Predictions of a model fitted to DFT for real and hypothetical materials:

[ML-HSE06] Al4TaFr3O14 (space group I-42m, no. 121): high-frequency dielectric constant = 2.5
[ML-r2SCAN] LiLaS2 (space group P21/c): high-frequency dielectric constant = 5.8
[ML-HSE06] PdCa4O6 (space group R-3c, no. 167): high-frequency dielectric constant = 4.3
[ML-r2SCAN] Ag4Zn3MgAc4P8 (space group P2_1, no. 4): r2SCAN-calculated ε_inf = 13
[ML-HSE06] Ag7Na5K2F22 (space group Cm, no. 8): high-frequency dielectric constant = 3.3
[ML-HSE06] Gd2Er7As7O31 (space group I41/amd): high-frequency dielectric constant = 3.4
[ML-r2SCAN] Cs2TeP2O9 (space group P-1, no. 2): high-frequency dielectric constant = 2.8
[ML-HSE06] Lu2ZrZn6Sn3O17 (space group Fmm2): high-frequency dielectric constant = 3.9
[ML-HSE06] Y2CoF9 (space group C2/m): high-frequency dielectric constant = 2.2
[ML-HSE06] CrGeF5 (space group C2/m, no. 12): high-frequency dielectric constant = 2.7
[ML-r2SCAN] Nb2MnO6 (space group C2/m, no. 12): high-frequency dielectric constant = 5.0
[ML-r2SCAN] HgSb2O4 (space group C2/m): r2SCAN-calculated ε_inf = 5.0
[ML-r2SCAN] RaSi2S5 (space group I-42d, no. 122): high-frequency dielectric constant = 4.4
[ML-HSE06] NaMgIrH6 (space group P4/nmm): high-frequency dielectric constant = 3.7
[ML-r2SCAN] Rb3LiCe2Se6 (space group C2/m): high-frequency dielectric constant = 5.7
[ML-r2SCAN] Mg2CaBN3 (space group P-1, no. 2): r2SCAN-calculated ε_inf = 4.2
[ML-r2SCAN and r2SCAN+rVV10] Fr6S2O (space group Pnma): high-frequency dielectric constant = 4.1
[ML-HSE06] Sn3Ba2O8 (space group C2/m, no. 12): high-frequency dielectric constant = 3.4
[ML-HSE06] VLa2KO6 (space group P-1, no. 2): high-frequency dielectric constant = 3.5
[ML-r2SCAN] Y2K4O5 (space group P-1, no. 2): r2SCAN-calculated ε_inf = 3.0
[ML-r2SCAN] SiSnS4 (space group P2_1/c, no. 14): high-frequency dielectric constant = 5.1
[ML-r2SCAN] ZrCoO3 (space group Pbam, no. 55): r2SCAN-calculated ε_inf = 5.3
[ML-HSE06] NaKTeOF6 (space group P2_1/c, no. 14): high-frequency dielectric constant = 1.9
[ML-HSE06, on the structure from r2SCAN+U] Ti2LaKO6 (space group C2/c, no. 15): high-frequency dielectric constant = 3.3
[ML-HSE06] CaCsF3 (space group P-42_1m, no. 113): high-frequency dielectric constant = 2.1
[ML-r2SCAN] K4CdO3 (space group Imm2): r2SCAN-calculated ε_inf = 3.2
[ML-HSE06] Al4NbO8 (space group C2/m): high-frequency dielectric constant = 3.5
[ML-r2SCANh] Rb3K3As2O8 (space group P2_1, no. 4): high-frequency dielectric constant = 2.4
[ML-HSEsol] PbNaBrF4 (space group Pnma, no. 62): high-frequency dielectric constant = 2.6
[ML-r2SCAN+U and HSE06] In4O7F5 (space group P1, no. 1): high-frequency dielectric constant = 3.0
[ML-HSE06] CaTaCdInO6 (space group C2): high-frequency dielectric constant = 4.0
[ML-HSE06] elpasolite-type N2H8NaInF6: high-frequency dielectric constant = 2.1